Machine-learning estimates for possibly hypothetical materials (not first-principles results):

At the ML-r2SCAN with HSE06 band edges level, an O-site vacancy in monoclinic Ga₂Ge₂O₇ (P2₁/c) (at the allowed chemical potentials that minimize its formation energy) (remark: further charges may be stable) shows a formation energy with Fermi level in mid gap of 0.12 eV.
At the ML-r2SCAN with HSE06 band edges level, antisite Ti on the Te sublattice in trigonal KTiTe₂ (P3̄m1) (at the allowed chemical potentials that minimize its formation energy) (remark: further charges may be stable) shows a formation energy with Fermi level in mid gap of 2.58 eV.
According to an ML model of the study of a defect (r2SCAN, against HSE06's band edges), the Pt interstitial in hexagonal Mg₂Sn₃O₈ (P6₃mc) (remark: further charges may be stable) has a defect's formation energy in mid-gap, under the growth that favours it of 1.55 eV.
According to ML-r2SCAN+rVV10 with HSE06 band edges, a substitutional Sb impurity at the Se site in rhombohedral HgIn₄As₄Se (R3m) (at the allowed chemical potentials that minimize its formation energy) (remark: further charges may be stable) has a formation energy with Fermi level in mid gap of 1.26 eV.
According to ML-r2SCAN with HSE06 band edges, Sr on Al's site in Sr3Al2O5Cl2 (P212121) (in the growth that favours it most) (remark: further charges may be stable) has a formation energy with Fermi level in mid gap of 2.59 eV.
At the ML model of the study of a defect (r2SCAN, against HSE06's band edges) level, a substitutional Fe impurity at the Bi site in cubic Bi₁₂SnO₂₀ (I23) (remark: further charges may be stable) shows a defect's formation energy in mid-gap, under the growth that favours it of 1.43 eV.
According to ML-r2SCAN with HSE06 band edges, a substitutional vanadium impurity at the Hf site in cubic HfOS (P2₁3) (at the allowed chemical potentials that minimize its formation energy) (remark: further charges may be stable) has a formation energy with Fermi level in mid gap of 1.66 eV.
At the ML-r2SCAN with HSE06 band edges level, interstitial As in Ba3Sr21As4P8N4 (Amm2) (in the growth that favours it most) (remark: further charges may be stable) shows a formation energy with Fermi level in mid gap of 1.80 eV.
According to ML-r2SCAN+rVV10 with HSE06 band edges, La on Pt's site in BaPtO2 (Cmcm) (in the growth that favours it most) (remark: further charges may be stable) has a formation energy with Fermi level in mid gap of 2.76 eV.
At the ML-r2SCAN+rVV10 with HSE06 band edges level, a substitutional C impurity at the P site in monoclinic GeP (C2/m) (at the allowed chemical potentials that minimize its formation energy) (remark: further charges may be stable) shows a formation energy with Fermi level in mid gap of 2.20 eV.
At the ML-r2SCAN with HSE06 band edges level, a Sn-site vacancy in orthorhombic Pb₃SnTi₂O₉ (Pmm2) (at the allowed chemical potentials that minimize its formation energy) (remark: further charges may be stable) shows a formation energy with Fermi level in mid gap of 0.44 eV.
According to ML-r2SCAN+rVV10 with HSE06 band edges, a Zn-site vacancy in rhombohedral ordered ZnTe₀.₂₅Se₀.₇₅ (R3m) (at the allowed chemical potentials that minimize its formation energy) (remark: further charges may be stable) has a formation energy with Fermi level in mid gap of 0.60 eV.
At the ML-r2SCAN with HSE06 band edges level, the S self-interstitial in triclinic Ag₉GaS₆ (P1) (at the allowed chemical potentials that minimize its formation energy) (remark: further charges may be stable) shows a formation energy with Fermi level in mid gap of 0.97 eV.
According to ML-r2SCAN+rVV10 with HSE06 band edges, a substitutional Cl impurity at the S site in monoclinic Zr₂PdS₆ (C2/m) (at the allowed chemical potentials that minimize its formation energy) (remark: further charges may be stable) has a formation energy with Fermi level in mid gap of 0.18 eV.
According to ML-r2SCAN+rVV10 with HSE06 band edges, the Se self-interstitial in monoclinic ordered ZnTe₀.₅Se₀.₅ (Cm) (at the allowed chemical potentials that minimize its formation energy) (remark: further charges may be stable) has a formation energy with Fermi level in mid gap of 2.57 eV.
At the ML model of the study of a defect (r2SCAN+rVV10, against HSE06's band edges) level, V on W's site in WS2 (P63/mmc) (remark: further charges may be stable) shows a defect's formation energy in mid-gap, under the growth that favours it of -0.41 eV.